Machine-learning estimates, not calculations

Within surrogate DFT-HSE06, interstitial arsenic diffusion in wurtzite aluminum nitride [P63mc] (q = +1) is found to have a migration barrier of 1.38 eV.
Interstitial aluminum diffusion in ordered ferroelectric HZO [Pc] (q = +1) was studied in ML-estimated DFT-r2SCAN, where its migration barrier equals 1.87 eV.
Vac_Si-mediated Mo_Si diffusion in 4H-silicon carbide [P63mc] (q = -2) was studied in ML-DFT-HSE06, where its migration barrier equals 3.9 eV.
Within ML-predicted DFT-HSE06, interstitial hafnium diffusion in bixbyite yttria [Ia-3] (q = +4) is found to have a migration barrier of 2.04 eV.